Learned estimates of DFT results for known or invented materials (not simulated directly):

Sr2GdGa11O20 (Cm) by ML-r2SCAN -> electron effective mass m* 0.35 m_e
RuPbBa₃O₆ (R3̄c, rhombohedral) by ML-r2SCAN -> electron effective mass m* 8.6 m_e
GaSrLiO₃ (Cc, monoclinic) by ML-r2SCAN, over all directions -> electron effective mass m* 0.44 m_e
ordered Te₀.₂S₂.₈Mo₀.₄W₀.₆ (P1, triclinic) by ML-r2SCAN+rVV10 -> electron effective mass m* 1.23 m_e